| Crystal | Symmetry | Case | Method | Remark | Result |
|---|---|---|---|---|---|
| bilayer Ni2BiTe2 | - | - | ML-r²SCAN+rVV10 | this method failed a lab check | work of separation W_sep 0.443 J m⁻² |
| Sr3Au2Zn2Sb4 | P-3m1, trigonal | - | ML-r²SCAN+rVV10 | - | compression modulus 53 GPa |
| (11-22) epsilon-TaN surface | P-62m, hexagonal | - | ML-RPBE | - | RPBE ΔE_ads(*O) -1.97 eV |
| amorphous Al78Y22 oxide | - | - | ML-r2SCAN | a learned potential made the glass | formation energy E_f -3.27 eV/atom |
| K3HgH5 | I4/mcm | - | ML-r2SCAN | - | electronic part of the relative permittivity (εel) 2.96 |
| melt-quenched amorphous Zn0.47In0.32Ga0.11Sn0.1O1.315 | - | - | ML-r²SCAN+rVV10 | a learned potential made the glass | ΔEf -1.70 eV/atom |
| Lu3CuGe2S6 | P3m1 | - | ML-rev-vdW-DF2 | - | formation energy -1.32 eV/atom |
| melt-quenched amorphous GaAlYOxNy (Ga:Al:Y = 66:28:6, O:N = 70:30) | - | - | ML-r²SCAN+rVV10 | a learned potential made the glass | elastic modulus 136 GPa |
| (001) Ti2AlGe3 surface | Pmmn, orthorhombic | - | ML-RPBE | - | RPBE ΔE_ads(*O) 0.04 eV |
| hexagonal Ta2GaC (0001) on top of orthorhombic Ca2Sn (100) | - | - | ML-r²SCAN+rVV10 | this method failed a lab check | W_sep 1.88 J m⁻² |
| Ba3LiTiAl5O13 | P-1 | - | ML-r2SCAN | - | low-frequency dielectric constant 9.7 |
| SrBa2Ho6O12 | P-1, triclinic | - | ML-r2SCAN | - | compression modulus 125 GPa |
| amorphous Ge28Si3S69 | - | - | ML-r²SCAN+D3 | a learned potential made the glass | formation energy E_f -0.28 eV/atom |
| V4W3Mn | R-3m | (10-10) surface | ML-r2SCAN | - | surface energy σ 3.13 J m⁻² |
| MgPaBr6 | C2/m, monoclinic | - | ML-r²SCAN+rVV10 | - | formation energy -1.67 eV/atom |
| Al0.6875Ga0.3125As0.4375P0.5625/Al0.25Ga0.75As0.75Sb0.25 heterojunction, pseudomorphic on InP(001) | - | - | ML-HSE06 with spin–orbit coupling | this method failed a lab check | conduction-band offset (Al0.25Ga0.75As0.75Sb0.25 minus Al0.6875Ga0.3125As0.4375P0.5625) 0.07 eV |
| SrTi2As2O | P4/mmm, tetragonal | - | ML-r2SCAN | - | formation energy -1.79 eV/atom |
| Cu3Au4In | I4/mmm, tetragonal | - | ML-r2SCAN | - | compression modulus 140 GPa |
| In0.5625Ga0.4375P/In0.25Ga0.75As heterojunction, pseudomorphic on GaAs(001) | - | - | ML-HSE06 with spin–orbit coupling | this method failed a lab check | conduction-band offset (In0.25Ga0.75As minus In0.5625Ga0.4375P) -0.36 eV |
| AgMg2InTe4 | I-42m, tetragonal | F substitutional on Te (FTe) | ML-r²SCAN+rVV10 with HSE06 band edges | further charges may be stable | (0/1-) defect level above the top of the valence band 1.13 eV |
| Zn (0001)/bixbyite-type In2O3 (110) | - | - | ML-r²SCAN+rVV10 | this method failed a lab check | W_sep 1.19 J m⁻² |
| (010) HfCoNi2 surface | Cmcm, orthorhombic | - | ML-RPBE | - | RPBE ΔE_ads(*C) 1.76 eV |
| TiN (001)/HfGeO4 (112) | - | - | ML-r²SCAN+rVV10 | this method failed a lab check | W_sep 1.86 J m⁻² |
| amorphous Hf43Ni39Sc18 oxide | - | - | ML-r2SCAN | a learned potential made the glass | low-frequency dielectric constant 18.1 |
| La2CuPd2 | P-43m, cubic | - | ML-r2SCAN | - | plasma frequency 3.04 eV |
| cubic GaAs (110) on top of monoclinic V2O5 (001) | - | - | ML-r²SCAN+rVV10 | this method failed a lab check | W_sep 0.60 J m⁻² |
| AcYCu3Ni10Pd3 | Pm-3m, cubic | - | ML-r2SCAN | - | compression modulus 153 GPa |
| InP/AlAs0.5P0.5 heterojunction, pseudomorphic on GaAs(001) | - | - | ML-HSE06 with spin–orbit coupling | this method failed a lab check | conduction-band offset (AlAs0.5P0.5 minus InP) 0.08 eV |
| Sc2BiSe | R-3m | - | ML-r2SCAN | - | predicted Eg 0.00 eV |
| Cu6Ge5 | Cmmm | (100) surface | ML-r2SCAN | - | work function Φ 4.69 eV |
| CsInCl3 | P21/c, monoclinic | - | ML-r²SCAN+rVV10 | - | hole effective mass 3.02 m₀ |
| cubic BaZrO3 (100)/trigonal SiO2 (10-10) | - | - | ML-r²SCAN+rVV10 with HSE06 band edges | - | valence-band offset (BaZrO3 minus SiO2) 1.47 eV |